Estimates, from a fitted model

# ML-estimated room-temperature thermal conductivity [W/m·K]; ML-estimated enthalpy of formation ΔH_f [eV/atom]; ML-estimated incompressibility [GPa]; ML-estimated highest phonon frequency [cm^-1]
Sm$_{2}$Hf$_{2}$O$_{7}$ | 1.96, -3.8, 175, 770
KNb$_{3}$(SO$_{6}$)$_{2}$ | 2.10, -2.3, 46.8, 1100
LuAgPdSe$_{4}$ | 1.80, -0.9, 70, 230
Cs$_{5}$Nb$_{3}$O$_{3}$F$_{14}$ [Pmn2$_{1}$] | 0.74, -3.2, 19.5, 920
LiCdBi | 2.51, -0.31, 39.4, 200
Ga$_{4}$SnGe$_{2}$O$_{12}$ | 5.5, -2.1, 143, 930
Dy6CrTe2 | 1.33, -0.72, 59, 180
Hf0.2S0.8CoSb | 3.16, -0.53, 117, 370
Hg$_{2}$GeS$_{4}$ [Pnma] | 0.79, -0.35, 40.7, 410
Sm2Yb2Lu2Si6O21 | 3.91, -3.5, 149, 1100
TlIn$_{6}$TeSe$_{15}$ | 0.62, -0.43, 24.8, 250
Sn$_{0.58}$Ge$_{0.42}$Se [Pnma] | 0.95, -0.39, 36.3, 220
Er$_{2}$Ni$_{12}$Sb$_{7}$ | 10.9, -0.46, 133, 270
Tb6Sb2Pt | 3.15, -1.0, 70, 170
InGeSe | 7.4, -0.43, 35.5, 270
Pr$_{2}$Hf$_{2}$S$_{7}$ | 1.00, -2.1, 82, 380